# Neural-network predictions for real and hypothetical materials (not first-principles results)

ML-RPBE gives the ErB2C2 (001) surface [#127] an E_ad of C using RPBE of 2.04 eV.

ML-RPBE gives the CaTiCu6Sb3 (111) surface [#38] an E_ad of H using RPBE of -0.49 eV.

ML-DFT (r2SCAN) predicts that the Zr4N (111) surface [#221] has an energy of oxygen adsorption with the regularized-restored SCAN (r²SCAN) functional of -3.70 eV.

ML-RPBE predicts that the PdIrGaAl (100) surface [#4] has an E_ad of C using RPBE of 3.60 eV.

ML-BEEF-vdW, on RPBE's structures predicts that the KIn3O5 (101) surface [#62] has an adsorption energy ΔE_H calculated with the BEEF-vdW functional of -0.39 eV.

ML-RPBE predicts that the NiOsSb4 (110) surface [#10] has an E_ad of H using RPBE of -0.33 eV.

an ML model of the study of adsorption in HSE06 (starting from r²SCAN+rVV10's structures) predicts that the MgZn3S4 (010) surface [#31] has an O adsorption energy (HSE06) of 2.24 eV.

ML-DFT (r2SCAN) predicts that the Zr2HfN (30-31) surface [#194] has an energy of hydrogen adsorption with the regularized-restored SCAN (r²SCAN) functional of -1.52 eV.

ML-DFT (r2SCAN) predicts that the (10-14) surface of La2SiTe [R-3m] has a ΔE_H2O* (r2SCAN) of -0.57 eV.

an ML model of the study of adsorption in HSE06+D4 (starting from r²SCAN's structures) predicts that the Sc2Mg7N (0001) surface [#164] has a H adsorption energy (HSE06+D4) of -0.24 eV.

ML-RPBE predicts that the NiHf(BO3)2 (10-10) surface [#148] has an E_ad of N using RPBE of 2.90 eV.

an ML model of the study of adsorption in HSE06+D4 (starting from r²SCAN's structures) predicts that the Zn5Te6 (10-1) surface [#12] has a HSE06-D4 adsorption energy of CO of -0.53 eV.